{"formula": "GeO1.825N0.117 glass", "xc": "ML-r²SCAN", "remark": "a learned potential made the glass", "static relative permittivity": 6.21}